Estimated by a model fitted to DFT

Calculations on the P_Sn-O_i pair in α-SnO (space group P4/nmm) with ML-predicted HSE06 yield a binding energy (positive if they attract) (Fermi level at mid-gap) of 0.72 eV.
Calculations on a nearest-neighbor pair of an extra, interstitial beryllium atom and titanium on the tungsten site in bulk 2H-WS2 with surrogate HSE06 yield a E_B (neutral) of 3.33 eV.
With estimated HSE06, we obtain for C at a Si site next to Mo in place of one Si atom in 4H-SiC a Fermi-level-dependent binding energy at mid-gap of 0.34 eV.
With ML-HSE06, we obtain for Li replacing a Mg atom paired with S at an O site in B1 MgO a neutral complex dissociation energy of 1.33 eV.
With surrogate HSE06, we obtain for the 1NN complex of F at a site normally held by O with Ta on the Si sublattice in sinoite (Si2N2O) a pair binding energy for a Fermi level at the valence band's top of -0.32 eV.
Calculations on Be at an Al site paired with a H interstitial in α-Al2O3 with surrogate HSE06 yield a binding energy of the pair in charge state -2 of -0.3 eV.
With surrogate HSE06, we obtain for Si substituting for B next to the Cr_i defect in cubic BN a binding energy (positive if they attract) (Fermi level at the valence band's top) of -1.48 eV.
With ML-estimated HSE06, we obtain for P on O's site next to Sr on Ga's site in β-Ga2O3 a complex binding energy with E_F at the conduction band's bottom of -0.78 eV.
With ML-predicted HSE06, we obtain for gallium replacing a molybdenum atom next to a chromium atom at an interstitial site in bulk 2H-MoS2 a binding energy (positive if they attract) (Ga_Mo(-2) + Cr_i(+2) → Ga_Mo–Cr_i(0)) of 2.21 eV.
Calculations on P on Zn's site next to W on Zn's site in InGaZnO4 (space group P2/m) (an ordered alloy) with ML-HSE06 yield an energy released by the reaction P_Zn(+1) + W_Zn(+1) → P_Zn–W_Zn(+2) of 0.07 eV.
With ML-predicted HSE06, we obtain for substitutional germanium on the gallium sublattice paired with zinc on the gallium site in wurtzite GaN a neutral complex dissociation energy of 3.38 eV.
Calculations on a single N atom replacing O with the O monovacancy as its nearest neighbour in monoclinic HfO2 with ML-HSE06 yield a E_B (neutral) of 2.88 eV.
With estimated HSE06, we obtain for the Li_Al-Re_Al complex in wurtzite AlN a binding energy when E_F lies at the conduction band's bottom of -0.75 eV.
Calculations on O substituting for C as a nearest neighbour of Pt at a site normally held by C in C (space group Fd-3m) with ML-predicted HSE06 yield a binding energy (positive if they attract) (O_C(-1) + Pt_C(-1) → O_C–Pt_C(-2)) of 4.38 eV.
With ML-estimated HSE06, we obtain for the O vacancy and the Ti-on-Ge substitution side by side in quartz-type GeO2 an energy lowering upon pairing, Ti_Ge(0) + v_O(+2) → Ti_Ge–v_O(+2) of 0.54 eV.
With estimated HSE06, we obtain for the O_Zr-F_i complex in monoclinic ZrO2 a fixed-charge binding energy (q = 0) of 1.35 eV.
Calculations on the nearest-neighbour configuration of an interstitial Be atom and one Mn atom in place of a host Al atom in zinc-blende AlAs (space group F-43m) with surrogate HSE06 yield a binding energy (positive if they attract) (Mn_Al(0) + Be_i(+2) → Mn_Al–Be_i(+2)) of 0.5 eV.
With ML-predicted HSE06, we obtain for As occupying one O site and the Sr_Zn substitutional defect on neighbouring sites in wurtzite ZnO (space group P63mc) a binding energy of the complex formed via As_O(-1) + Sr_Zn(0) → As_O–Sr_Zn(-1) of -0.25 eV.
With ML-predicted HSE06, we obtain for the first-neighbour pair formed by one Ba atom in place of a host In atom and Al at a site normally held by In in bixbyite In2O3 a binding energy of the pair in charge state 0 of 0.69 eV.
With surrogate HSE06, we obtain for Ta substituting for Sn with Y occupying one Sn site as its nearest neighbour in rutile SnO2 a binding energy of the neutral pair of 2.88 eV.
With ML-estimated HSE06, we obtain for a sodium atom occupying an yttrium site beside a Cu_Y substitution in bixbyite Y2O3 a binding energy (positive if they attract) (Cu_Y(0) + Na_Y(0) → Cu_Y–Na_Y(0)) of 1.32 eV.
With ML-HSE06, we obtain for Ga on P's site next to Zr on In's site in cubic InP (space group F-43m) a binding energy of the complex formed via Ga_P(0) + Zr_In(+1) → Ga_P–Zr_In(+1) of 0.33 eV.
With estimated HSE06, we obtain for Hf at a Ga site beside As substituting for Ga in zinc-blende GaAs a binding energy for As_Ga(0) + Hf_Ga(+1) → As_Ga–Hf_Ga(+1) of 0.23 eV.
With estimated HSE06, we obtain for a Mn_In substitution beside La substituting for In in CuAu-type InGaAs2 (an ordered alloy) a neutral complex dissociation energy of 0.13 eV.
With ML-HSE06, we obtain for the first-neighbour pair formed by Zn substituting for Ti and Sb at a site normally held by Sr in tetragonal SrTiO3 (space group I4/mcm) a binding energy (positive if they attract) (Sb_Sr(+3) + Zn_Ti(0) → Sb_Sr–Zn_Ti(+3)) of 0.37 eV.
Calculations on W on the Si site paired with interstitial Li in diamond cubic Si (space group Fd-3m) with surrogate HSE06 yield a binding energy (positive if they attract) (W_Si(0) + Li_i(+1) + e⁻ → W_Si–Li_i(0)) of 0.4 eV.
Calculations on C on W's site next to interstitial Li in bulk 2H-WSe2 with ML-estimated HSE06 yield a binding energy in the neutral charge state of 1.59 eV.
With ML-estimated HSE06, we obtain for a complex of Li replacing a Si atom and Sr at a Si site in α-quartz SiO2 a defect-pair binding energy for Li_Si(-2) + Sr_Si(-2) → Li_Si–Sr_Si(-4) of -1.04 eV.
With ML-predicted HSE06, we obtain for the S_P-V_P complex in zinc-blende GaP a binding energy (positive if they attract) (S_P(+1) + v_P(+1) → S_P–v_P(+2)) of -0.16 eV.
With ML-estimated HSE06, we obtain for a nearest-neighbor pair of substitutional gold on the germanium sublattice and aluminum replacing a germanium atom in diamond-cubic Ge a complex binding energy, Al_Ge(-1) + Au_Ge(0) + h⁺ → Al_Ge–Au_Ge(0) of 0.63 eV.